Crystal, Method, Remark, Work of separation [J/m²]
bilayer Cu3Se2O6Br2, ML-r2SCAN+rVV10, this method failed a lab check, 0.257
MgGa2Te4 (2L), ML-r2SCAN+rVV10, this method failed a lab check, 0.243